Machine-learning estimates, not calculations

At the estimated r²SCAN+rVV10 level, orthorhombic Ta5B6(111) on a tetragonal Sr2Nb5O9(001) substrate shows an ideal work of separation of 1.91 J/m^2. According to estimated r²SCAN+rVV10, AgMg(110) on rock salt-structured VC(110) (remark: this method has passed no lab check, and failed one on pairs that react) has an ideal work of separation of 2.87 J/m^2.